Cu(111) on Zr-terminated SrZrO3(010) (orthorhombic perovskite structure) by ML-r2SCAN+rVV10 with HSE06 band edges → n-type SBH 2.1 eV
Al(111) on NaTaO3(010) (orthorhombic perovskite structure) by ML-r2SCAN+rVV10 with HSE06 band edges → n-type SBH 0.0 eV
Ce(111) on C(111) (diamond structure) by ML-r2SCAN+rVV10 with HSE06 band edges → n-type SBH 3.9 eV
AgMg(110) on NaF(110) (rock salt structure) by ML-r2SCAN+rVV10 with HSE06 band edges → n-type SBH 2.0 eV
Al3Sc(111) on LaInO3(100) (orthorhombic perovskite structure) by ML-r2SCAN+rVV10 with HSE06 band edges → n-type SBH 0.9 eV
CuAu(101) on ZrO2(110) (polar orthorhombic hafnia structure) by ML-r2SCAN+rVV10 with HSE06 band edges → n-type SBH 2.5 eV
Pb(001) on Hf-terminated SrHfO3(010) (orthorhombic perovskite structure) by ML-r2SCAN+rVV10 with HSE06 band edges → n-type SBH 2.5 eV
CuZn(110) on Ta2O5(110) (B-type pentoxide structure) by ML-r2SCAN+rVV10 with HSE06 band edges → n-type SBH 1.7 eV
Ta(110) on CaTiO3(001) (orthorhombic perovskite structure) by ML-r2SCAN+rVV10 with HSE06 band edges → n-type SBH 0.0 eV
Y(0001) on SnO2(110) (rutile structure) by ML-r2SCAN+rVV10 with HSE06 band edges → n-type SBH -0.5 eV
Ag(001) on Si-ended La2SiO5(010) (X1 oxyorthosilicate structure) by ML-r2SCAN+rVV10 with HSE06 band edges → n-type SBH 2.3 eV
TiN(001) on BiOCl(001) (matlockite structure) by ML-r2SCAN+rVV10 with HSE06 band edges → n-type SBH -0.4 eV
Pd(111) on LiF(110) (rock salt structure) by ML-r2SCAN+rVV10 with HSE06 band edges → n-type SBH 6.5 eV
CuZn(110) on SiC(10−10) (4H structure) by ML-r2SCAN+rVV10 with HSE06 band edges → n-type SBH 1.8 eV
Pt3Sn(111) on Sb2O3(100) (valentinite structure) by ML-r2SCAN+rVV10 with HSE06 band edges → n-type SBH 1.5 eV
Os(0001) on ZrO2-terminated BaZrO3(001) (cubic perovskite structure) by ML-r2SCAN+rVV10 with HSE06 band edges → n-type SBH 2.0 eV